Formula & Space group & Case & Method & Remark & Result \\
\hline
Li4Ge9O20 & Pnnm & - & ML-r2SCAN+U & - & hole mass 5.5 m_e \\
AuCu3 deposited on H-terminated diamond(001) & - & - & ML-r2SCAN & - & interface energy 1.33 J/m² \\
Tl2CuVSe2S2 & P1 & - & ML-r2SCAN & - & shear modulus 7.4 GPa \\
Cd0.375Mg0.625S0.25Se0.75/In0.1875Al0.8125As0.5625Sb0.4375 heterostructure, strained to InP (001) & - & - & ML-HSE06 + spin-orbit coupling & this method failed a lab check & electron barrier from the first layer into the second 0.56 eV \\
Al7Ge10La15Ti & No. 1 & - & ML-HSE06 & - & predicted band gap 0.00 eV \\
Lu2NdNi9 & No. 166 & - & ML-r2SCAN & - & formation energy -0.37 eV per atom \\
La2O6SnSr & No. 148 & O vacancy defect, defect formation energy minimized over growth conditions & ML-r2SCAN with HSE06 band edges & further charges may be stable & formation energy with Fermi level in mid gap 1.52 eV \\
ZnSc2S4 & Fd-3m & F on S's site & ML-HSE06 & further charges may be stable & transition level above valence band (+1/0) 1.58 eV \\
NiSe & P63mc & Ni migration by the interstitial mechanism, charge: 2, path: the easiest & ML-r2SCAN on a learned potential's paths & - & migration barrier 0.41 eV \\
amorphous Sr71Fe29 oxynitride with 11% N & - & - & ML-r2SCAN with HSE06's shift & a learned potential made the glass; this method failed a lab check & predicted Tauc gap 3.54 eV \\
amorphous Si0.78Ca0.22O0.296N0.99 & - & - & ML-r2SCAN+rVV10 & a learned potential made the glass & density 2.93 g/cm³ \\
Ca2SiO4(100)/BaTiF6(11-20) heterojunction & - & - & ML-r2SCAN+rVV10 with HSE06 band edges & - & valence offset (film less substrate) 3.53 eV \\
AsHf2N2 & No. 164 & - & ML-r2SCAN & - & bulk modulus 160 GPa \\
TiZn3 deposited on GaAs(110) & - & - & ML-r2SCAN with HSE06 band edges & this method failed a lab check & electron barrier 0.50 eV \\
Ti2Pt3Si5 & Cmc21 & - & ML-r2SCAN & - & bulk modulus 175 GPa \\
Ba2GaPd3 & No. 63 & - & ML-r2SCAN & - & plasma frequency 2.79 eV \\